ML estimates.

When the interchange of one Ga atom and one Ag atom in silver magnesium gallium telluride AgMgGaTe3 (C2221) (charge: 0) is calculated with ML-r²SCAN, the formation energy of a pair of neighbouring anti-site defects is 0.6 eV.

When N and O on each other's sites in C2H5KN3O4PS (P-1) (charge: 0) is calculated with ML-r2SCAN+rVV10, the formation energy of a pair of neighbouring anti-site defects is 0.7 eV.

We ran ML-r2SCAN+rVV10 on the interchange of one Bi atom and one Sn atom in bismuth tin selenide Bi2Sn3Se6 (Pnma) (charge: 0) and found that its formation energy of a pair of neighbouring anti-site defects is 0.0 eV.

We ran ML-r²SCAN on Pd and Te on each other's sites in Pd2OsTe6 (P-31m) (charge: 0) and found that its formation energy of a pair of neighbouring anti-site defects is 2.1 eV.

When the interchange of one Au atom and one Te atom in Ca3La3Te2Au2 (P21) (charge: 0) is calculated with ML-r²SCAN, the formation energy of a pair of neighbouring anti-site defects is 0.6 eV.

We ran ML-r²SCAN on Fe and N on each other's sites in Gd2Fe17N3 (R-3m) (charge: 0) and found that its formation energy of a pair of neighbouring anti-site defects is 3.8 eV.

We ran ML-r²SCAN on the interchange of one Cu atom and one Sr atom in Sr-Ni-Cu compound SrNiCu2 (R-3m) (charge: 0) and found that its formation energy of a pair of neighbouring anti-site defects is 3.1 eV.

When the interchange of one Zn atom and one Mg atom in zinc magnesium oxide ZnMg4O8 (R-3m) (charge: 0) is calculated with ML-r2SCAN+U, the formation energy of a pair of neighbouring anti-site defects is -0.1 eV.

When the interchange of one Ac atom and one Hf atom in actinium hafnium oxide Ac2Hf2O7 (Fd-3m) (charge: 0) is calculated with ML-r²SCAN, the formation energy of a pair of neighbouring anti-site defects is 3.0 eV.

We ran ML-r²SCAN on the interchange of one Ag atom and one Ir atom in Ir-Ag compound IrAg2 (Cmmm) (charge: 0) and found that its formation energy of a pair of neighbouring anti-site defects is 0.1 eV.

When P and Se on each other's sites in RuPSe (P21/c) (charge: 0) is calculated with ML-r²SCAN, the formation energy of a pair of neighbouring anti-site defects is 0.1 eV.

When the interchange of one Ag atom and one Sr atom in Ag-Sr-Zn compound AgSrZn4 (Immm) (charge: 0) is calculated with ML-r²SCAN, the formation energy of a pair of neighbouring anti-site defects is 1.6 eV.

We ran ML-r²SCAN on the interchange of one Fe atom and one La atom in lanthanum iron oxide LaFe3O6 (Ia-3) (charge: 0) and found that its formation energy of a pair of neighbouring anti-site defects is 2.1 eV.

We ran ML-r2SCAN+U on the interchange of one Pb atom and one Ti atom in barium lead titanium oxide BaPb3Ti4O12 (Im-3) (charge: 0) and found that its formation energy of a pair of neighbouring anti-site defects is 2.5 eV.

We ran ML-r²SCAN on Ni and S on each other's sites in Ni12TeS3O24 (Pa-3) (charge: 0) and found that its formation energy of a pair of neighbouring anti-site defects is 4.3 eV.

We ran ML-r²SCAN on the interchange of one B atom and one Ni atom in Ni3BC (R-3m) (charge: 0) and found that its formation energy of a pair of neighbouring anti-site defects is 2.7 eV.